# Learned estimates of DFT results for real and hypothetical materials (not calculations)

With ML-r²SCAN+rVV10 with HSE06 band edges, we obtain for the Pd (001)/Ca-terminated CaTiO₃ (010) interface an n-type Schottky barrier of 1.63 eV. Calculations on Ru(0001) on LiTaO3(10−10) (lithium niobate structure) with ML-r²SCAN+rVV10 with HSE06 band edges yield an n-type Schottky barrier of 1.59 eV.